Estimated by a model fitted to DFT

According to ML-r2SCAN+rVV10, cubic Mg₂Si(110) covered by cubic LiGa(110) (remark: this method failed a lab check: work of separation) has an interfacial work of separation of 1.6 J/m².
According to ML-r2SCAN+rVV10, hexagonal Nb₂AlC(0001) covered by orthorhombic Pd₇Se₄(110) has an interfacial work of separation of 4.22 J/m².
At the ML-r2SCAN+rVV10 level, Cmcm ZrTe5(010) on R-3m Th3N4(0001) (remark: this method failed a lab check: work of separation) shows an interfacial work of separation of 0.46 J/m².
At the ML-r2SCAN+rVV10 level, cubic Cu₃Au(100) covered by hexagonal ThIr₅(0001) shows an interfacial work of separation of 4.53 J/m².